Learned estimates of DFT results for possibly hypothetical materials.

According to ML-r2SCAN meta-GGA, TiCu4ZnGa2 in P4/mmm has a bulk modulus B0 of 141 GPa.
At the ML-r2SCAN meta-GGA level, the (010) surface of ScGaN2 in Pna2_1 shows a surface energy per unit area of 1.66 J m-2.
At the ML-r2SCAN meta-GGA level, AgPdNbO4 in P2_1/m (at 300 K) shows a lattice thermal conductivity κl in the absence of isotopic disorder of 2.53 W m-1 K-1.
According to ML-r²SCAN with HSE06 band edges, a PdSi/AlN(10-10) Schottky junction (remark: this method failed a lab check) has a ΦBn of 2.55 eV.